A fitted model's guesses for real and hypothetical materials (not calculations):

When the GaN/a-Pr2Sr2O5 interface is calculated with ML-r²SCAN with hybrid band edges (remark: a learned potential made the glass; this method failed a lab check; 4f levels left out), the barrier height for electrons going from the semiconductor to the insulator is 1.25 eV.
When the GaAs (100)/RhSn2 interface is calculated with ML-DFT (r2SCAN), the interfacial energy γ is 0.92 J m⁻².
We ran ML-DFT (r2SCAN) on Cs2TlIrF6 (space group Fm-3m) and found that its optical dielectric constant is 2.88.
We ran ML-hybrid DFT (HSE06) on LiMgAlTe3 (space group C222, #21) and found that its predicted bandgap is 2.91 eV.
When the In0.0625Al0.25Ga0.6875As/In0.4375Al0.4375Ga0.125P heterojunction grown on GaP(001) is calculated with ML-HSE06 + SOC (remark: this method failed a lab check), the barrier height for electrons going from the first layer to the second layer is -0.26 eV.
We ran ML-r²SCAN+rVV10 on CsPu3O9(021) (space group Cmmm, #65) and found that its work function Φ is 5.35 eV.
When a native lithium interstitial (Li_i) in LiFeW2O8 (space group C2/c, #15) (at the allowed chemical potentials that minimize its formation energy) is calculated with ML-r²SCAN with HSE06 band edges (remark: further charges may be stable), the formation energy ΔEf with the Fermi level at the center of the bandgap is -0.42 eV.
We ran ML-r²SCAN+rVV10 on Rb2Tl2IBr3 (space group Ama2) and found that its me* is 0.55 mₑ.
When Zn_i diffusion in Ca2ZnN2 (space group Ibam, #72) (ion charge: 2, path: the easiest) is calculated with ML-HSE06 on a learned potential's paths, the migration energy barrier is 0.49 eV.
We ran ML-DFT (r2SCAN) on Cr12Ag2SbPb2Se24 (space group P4/mmm, #123) (remark: without LO-TO splitting) and found that its ω_max(Γ) is 276 cm^-1.
When Y4N2Se2O(20-1) (space group C2/m, #12) (from the bulk band edges) is calculated with ML-hybrid DFT (HSE06), the ionisation energy is 5.39 eV.
We ran ML-r²SCAN+rVV10 with HSE06 band edges on monolayer Sb2Te3 in contact with Bi (01-12) (remark: this method failed a lab check) and found that its electron barrier height is -0.15 eV.